Compound & Theory & Remark & Hole barrier from the first layer into the second [eV] \\
\hline
InAs0.375P0.0625Sb0.5625/Al0.3125Ga0.6875Sb on GaSb(001) & ML-HSE06 + spin-orbit coupling & this method failed a lab check & 0.07 \\
In0.25Al0.625Ga0.125N/GaN on GaN(10−10) & ML-HSE06 + spin-orbit coupling & this method failed a lab check & -0.19 \\
In$_{0.9375}$Ga$_{0.0625}$P$_{0.5625}$Sb$_{0.4375}$–Zn$_{x}$Mg$_{1-x}$Te (x = 0.5) heterointerface, (001) orientation, at the in-plane lattice constant of GaSb & ML-HSE06 + spin-orbit coupling & this method failed a lab check & 0.61 \\
In$_{x}$Al$_{1-x}$N (x = 0.125)–In$_{0.0625}$Al$_{0.6875}$Ga$_{0.25}$N heterointerface, (10−10) orientation, at the in-plane lattice constant of GaN & ML-HSE06 + spin-orbit coupling & this method failed a lab check & -0.10 \\
AlP$_{1-x}$Sb$_{x}$ (x = 0.8125)–In$_{0.3125}$Ga$_{0.6875}$As$_{0.9375}$P$_{0.0625}$ heterointerface, (001) orientation, at the in-plane lattice constant of Al$_{0.9375}$Ga$_{0.0625}$As & ML-HSE06 + spin-orbit coupling & this method failed a lab check & 0.42 \\
Al$_{x}$Ga$_{1-x}$P (x = 0.625)–Al$_{x}$Ga$_{1-x}$As (x = 0.4375) heterointerface, (001) orientation, at the in-plane lattice constant of InAs & ML-HSE06 + spin-orbit coupling & this method failed a lab check & -0.26 \\
Si/Ge0.96875Sn0.03125 on Al0.5Ga0.5Sb(001) & ML-HSE06 + spin-orbit coupling & this method failed a lab check & -0.43 \\
Al0.875Ga0.125As/In0.4375Ga0.5625P on GaAs(001) & ML-HSE06 + spin-orbit coupling & this method failed a lab check & -0.02 \\
In0.125Al0.6875Ga0.1875P/GaAs on In0.25Ga0.75P(110) & ML-HSE06 + spin-orbit coupling & this method failed a lab check & -1.01 \\
In$_{x}$Ga$_{1-x}$P (x = 0.875)–Al$_{x}$Ga$_{1-x}$As (x = 0.9375) heterointerface, (001) orientation, at the in-plane lattice constant of AlP & ML-HSE06 + spin-orbit coupling & this method failed a lab check & 0.18 \\
In$_{0.625}$Al$_{0.25}$Ga$_{0.125}$As–In$_{x}$Al$_{1-x}$As (x = 0.5) heterointerface, (001) orientation, at the in-plane lattice constant of In$_{0.125}$Al$_{0.875}$As & ML-HSE06 + spin-orbit coupling & this method failed a lab check & 0.19 \\
AlAs0.25P0.75/Al0.6875Ga0.3125As0.1875P0.8125 on GaP(001) & ML-HSE06 + spin-orbit coupling & this method failed a lab check & -0.14 \\
AlAs$_{1-x}$Sb$_{x}$ (x = 0.9375)–In$_{0.0625}$Al$_{0.0625}$Ga$_{0.875}$Sb heterointerface, (001) orientation, at the in-plane lattice constant of GaSb & ML-HSE06 + spin-orbit coupling & this method failed a lab check & -0.48 \\
In$_{x}$Ga$_{1-x}$P (x = 0.4375)–In$_{0.0625}$Al$_{0.3125}$Ga$_{0.625}$As heterointerface, (001) orientation, at the in-plane lattice constant of In$_{0.3125}$Al$_{0.6875}$P & ML-HSE06 + spin-orbit coupling & this method failed a lab check & -0.38 \\
In0.5Ga0.5Sb/InP0.5Sb0.5 on GaSb(001) & ML-HSE06 + spin-orbit coupling & this method failed a lab check & 0.47 \\
GaSb–In$_{0.625}$Al$_{0.375}$P$_{0.6875}$Sb$_{0.3125}$ heterointerface, (001) orientation, at the in-plane lattice constant of In$_{0.25}$Ga$_{0.75}$As & ML-HSE06 + spin-orbit coupling & this method failed a lab check & 0.84 \\